# Surrogate-model predictions for known or invented materials (not simulated directly)

Calculations on V_Se in SiLu₄Se₈ (F4̄3m, #216) (at the chemical potential limit most favorable to the defect) with ML-r²SCAN+rVV10 with HSE06 band edges (remark: further charges may be stable) yield a formation energy ΔE_f with the Fermi level at the center of the bandgap of 1.46 eV.
Calculations on the copper iridium oxide Cu₂IrO₄ (I4̄3m, #217) with ML-PBEsol yield a bulk elastic modulus of 164 GPa.
With ML-r²SCAN, we obtain for the gallium aluminum vanadium oxide Ga₂AlV₃O₁₂ (P1̄, #2) an electronic contribution to the dielectric constant from r2SCAN of 4.21.
With ML-r²SCAN, we obtain for Ta₀.₈Ti₀.₂O₂.₄ glass (remark: a learned potential made the glass) a static dielectric constant ε_0 of 20.8.
With ML-r²SCAN+rVV10, we obtain for the (001) surface of Tl9Np6Sb7Se24 (C2/m) a valence band maximum below the vacuum level of 4.65 eV.
With ML-r²SCAN, we obtain for crystalline Nb3W on amorphous HfSiO4 (remark: a learned potential made the glass) an unrelaxed W_ad of 2.25 J/m².
Calculations on the cesium copper chloride Cs₃Cu₂Cl₇ (Ccce, #68) with ML-HSE06 yield a predicted energy gap of 2.15 eV.
With ML-PBEsol, we obtain for La₃Sc₃InGe₆Au (Amm2, #38) an electrical resistivity at 300 K of 73 micro-ohm cm.
Calculations on crystalline MoHf on amorphous ZrO2 with ML-r²SCAN (remark: a learned potential made the glass) yield an unrelaxed W_ad of 4.14 J/m².
Calculations on ZnO(101̄0) contacted by ScNi₂ with ML-r²SCAN yield a specific interface energy γ_i of -1.89 J/m².
With ML-r²SCAN+U, we obtain for a neutral Cr vacancy in Sr3CrF8 (Immm) (Cr-rich) a ΔE_f of 2.15 eV.
Calculations on the (510) surface of aluminum oxide Al₅O₂ (C2/c, #15) with ML-r²SCAN yield an E_vac − E_F of 3.99 eV.
Calculations on the lanthanum copper fluoride LaCuF₆ (R3̄, #148) with ML-r²SCAN and HSE06 yield an electronic contribution to the dielectric constant of 2.65.
Calculations on the (001) surface of potassium gallium oxide KGaO₂ (Pbca, #61) with ML-r²SCAN yield a surface formation energy of 1.02 J/m².
With ML-r²SCAN, we obtain for the (010) surface of zirconium manganese boride ZrMn₄B₂ (Cmmm, #65) an E_vac − E_F of 3.64 eV.
Calculations on amorphous Ga54In36La10 oxide with ML-r²SCAN+rVV10 (remark: a learned potential made the glass) yield a density of 5.99 g cm⁻³.
With ML-r²SCAN, we obtain for the interface between crystalline Sc and amorphous Al₂O₃ (remark: a learned potential made the glass) an unrelaxed W_ad of 4.69 J/m².
Calculations on the Ta₂Se/monolayer PdSe₂ contact with ML-r²SCAN+rVV10 yield a work per unit area to rigidly separate the interface of 0.37 J/m².
Calculations on Pnma BaCO3(101) on R-3c LaInO3(01-12) with ML-r²SCAN+rVV10 (remark: this method failed a lab check) yield an interfacial work of separation of 1.01 J/m².
With ML-HSE06, we obtain for the (201) surface of Ba₃O₂At₂ (C2/m, #12) (from the bulk band edges) a valence band maximum below the vacuum level of 4.94 eV.
Calculations on amorphous Sb62Al32Ta6 oxide with ML-r²SCAN (remark: a learned potential made the glass) yield a predicted E_gap (incl. tail states) of 2.74 eV.
Calculations on TaNbSe (P4/nmm) with ML-r²SCAN yield an electrical resistivity at 300 K of 95 micro-ohm cm.
With ML-r²SCAN+rVV10 with HSE06 band edges, we obtain for the Ag(100)/monolayer α-In₂Se₃ (tetrahedral In down) contact (remark: this method failed a lab check) a Φ_Bn of 0.12 eV.
Calculations on the lutetium vanadium oxide Lu₅V₃O (I4/mcm, #140) with ML-r²SCAN yield a ħω_p of 1.41 eV.
With ML-HSE06, we obtain for the bismuth manganese titanium oxide Bi₂MnTiO₆ (Pc, #7) a predicted energy gap of 2.93 eV.
Calculations on Rb₈Po₉Sb₂P₂Se₉ (C2/c, #15) (absolute temperature 300 K) with ML-r²SCAN yield a κ_L (isotopically pure) of 0.263 W/(m·K).
Calculations on Nd₁₄VRhSe₇S₁₀ (P6̄m2, #187) with ML-r²SCAN+rVV10 yield a formation enthalpy of -2.21 eV per atom.
With ML-r²SCAN, we obtain for the yttrium rhodium gallium silicide YRh₂GaSi (P4/nmm, #129) a formation enthalpy of -1.04 eV per atom.
Calculations on the interface of InₓGa₁₋ₓAs (x = 0.75) with InₓGa₁₋ₓP (x = 0.9375), coherently strained to (001)-oriented AlP with ML-HSE06 + SOC (remark: this method failed a lab check) yield a conduction band discontinuity ΔE_c (positive if higher in In₀.₉₃₇₅Ga₀.₀₆₂₅P) of 0.32 eV.
With ML-r²SCAN+rVV10, we obtain for ordered Al₀.₅Sc₁.₅N (Fm3̄m, #225) a shear modulus of 93 GPa.
Calculations on LiZn₃O₂(BO₃) (P1̄, #2) with ML-HSE06 yield a predicted energy gap of 4.01 eV.
With ML-r²SCAN, we obtain for the (100) surface of lanthanum copper oxide La₂CuO₄ (Cmce, #64) (from the bulk band edges) a valence band maximum below the vacuum level of 4.91 eV.